Predictions of a model fitted to DFT for possibly hypothetical materials (not first-principles results)

We ran ML-r2SCAN+U on Sc2NiF8 (C2/m, No. 12) and found that its shear modulus is 46.1 GPa. When LaMgB3O7 (Cmme, No. 67) is calculated with ML-r²SCAN, the shear modulus is 124 GPa.